At the ML-r2SCAN+rVV10 level, amorphous Ge8In2Se90 (remark: a learned potential made the glass) shows a Young's modulus of 12.6 GPa.

According to an ML model of a learned potential, amorphous As20Ge25Se45Si10 has a density of 4.19 g/cm³.